Predictions of a model fitted to DFT for materials that may not exist.

ZrC(100)/1L-GeS contact
functional: ML-r2SCAN+rVV10 with HSE06 band edges
remark: this method failed a lab check
electron barrier: 1.2 eV

Al(100)/1L-PdSe2 contact
functional: ML-r2SCAN+rVV10 with HSE06 band edges
remark: this method failed a lab check
electron barrier: 1.1 eV

Os(10-10)/1L-ZrNCl contact
functional: ML-r2SCAN+rVV10 with HSE06 band edges
remark: this method failed a lab check
electron barrier: 0.2 eV

Cu(110)/1L-PdS2 contact
functional: ML-r2SCAN+rVV10 with HSE06 band edges
remark: this method failed a lab check
electron barrier: 0.6 eV

monolayer WSi2N4 on Cu(110)
functional: ML-r2SCAN+rVV10 with HSE06 band edges
remark: this method failed a lab check
electron barrier: 0.5 eV

monolayer antimonene on W(111)
functional: ML-r2SCAN+rVV10 with HSE06 band edges
remark: this method failed a lab check
electron barrier: 1.1 eV

monolayer BiOI on graphite
functional: ML-r2SCAN+rVV10 with HSE06 band edges
remark: this method failed a lab check
electron barrier: -0.1 eV

Cr(110)/1L-MoSe2 contact
functional: ML-r2SCAN+rVV10 with HSE06 band edges
remark: this method failed a lab check
electron barrier: 0.8 eV

VN(100)/1L-MoSe2 contact
functional: ML-r2SCAN+rVV10 with HSE06 band edges
remark: this method failed a lab check
electron barrier: 0.3 eV

Ru(10-10)/1L-SnSe2 contact
functional: ML-r2SCAN+rVV10 with HSE06 band edges
remark: this method failed a lab check
electron barrier: 0.4 eV

monolayer h-BN on ZrSiS
functional: ML-r2SCAN+rVV10 with HSE06 band edges
remark: this method failed a lab check
electron barrier: 3.7 eV

TaS2/1L-MoTe2 contact
functional: ML-r2SCAN+rVV10 with HSE06 band edges
remark: this method failed a lab check
electron barrier: 1.4 eV

Os(10-10)/1L-PbI2 contact
functional: ML-r2SCAN+rVV10 with HSE06 band edges
remark: this method failed a lab check
electron barrier: 0.2 eV

HfN(100)/1L-WS2 contact
functional: ML-r2SCAN+rVV10 with HSE06 band edges
remark: this method failed a lab check
electron barrier: 0.3 eV

VN(100)/1L-BiOI contact
functional: ML-r2SCAN+rVV10 with HSE06 band edges
remark: this method failed a lab check
electron barrier: -0.5 eV

Ni(111)/1L-WS2 contact
functional: ML-r2SCAN+rVV10 with HSE06 band edges
remark: this method failed a lab check
electron barrier: 0.8 eV

Bi(01-12)/1L-GaTe contact
functional: ML-r2SCAN+rVV10 with HSE06 band edges
remark: this method failed a lab check
electron barrier: 0.6 eV

Pb(111)/1L-BiOCl contact
functional: ML-r2SCAN+rVV10 with HSE06 band edges
remark: this method failed a lab check
electron barrier: -0.3 eV

Ir(100)/1L-BiOI contact
functional: ML-r2SCAN+rVV10 with HSE06 band edges
remark: this method failed a lab check
electron barrier: -0.3 eV

monolayer BiOBr on Au(111)
functional: ML-r2SCAN+rVV10 with HSE06 band edges
remark: this method failed a lab check
electron barrier: -0.1 eV

monolayer PdSe2 on TaC(100)
functional: ML-r2SCAN+rVV10 with HSE06 band edges
remark: this method failed a lab check
electron barrier: 0.8 eV

monolayer GaTe on 1T-TaSe2
functional: ML-r2SCAN+rVV10 with HSE06 band edges
remark: this method failed a lab check
electron barrier: 1.3 eV

monolayer WSSe (S side down) on RhTe2
functional: ML-r2SCAN+rVV10 with HSE06 band edges
remark: this method failed a lab check
electron barrier: 0.9 eV

In(101)/1L-MoSSe (S side down) contact
functional: ML-r2SCAN+rVV10 with HSE06 band edges
remark: this method failed a lab check
electron barrier: 0.2 eV